Estimates, from a fitted model

# ML-estimated band gap [electron-volts]; ML-estimated highest phonon frequency [cm^-1]
In2Zn3Se6: 2.02 238
SrIr(PS4)2: 2.06 590
Eu0.2Ca0.8O: 3.01 395
Tb0.99K3Ce0.01P2O8: 7.41 1100
Cs2Sn0.95Ge0.05As2Se6: 1.48 282
LiScSe2S0.1O5.9 [Pnma, #62]: 5.63 916
VRb2CsS4: 2.35 490
Lu0.52Tb0.48VO4: 3.57 904
Ba2MgCu2(SBr)2: 2.75 308
Al0.95In0.05As0.4Sb0.6: 1.61 367
EuRbSiS4: 1.77 543
GaNdO4Sr: 4.80 659
Cl7K5Na2: 8.25 181
Cs0.8Rb1.2LiYCl6: 7.12 314
Ba0.06Sr0.94OF: 4.65 693
Hg2NF: 2.13 605
CdGeAs1.92P0.08: 0.65 321
KInS1.6O0.4: 2.94 540
LuSCl: 4.04 317
Bi3Co2La5O15: 1.52 655
Ca4Bi5.4Tm0.6O13: 3.22 688
GaLi3As2: 1.48 385
Pb2CsF5: 5.23 381
FeK3C6S6: 2.62 1421
ErLa2O4Cl: 5.13 586
CoEuO3: 1.28 630
Na0.6Cu0.4In5S8: 1.87 365
CuCeMgSe3: 1.65 263
La3CsO5: 4.96 560
Tb0.06Eu1.94O3: 4.24 577
Cs2.7Rb0.3Sb2Br9: 2.51 210
Cu0.15Ag0.85Cl: 2.90 185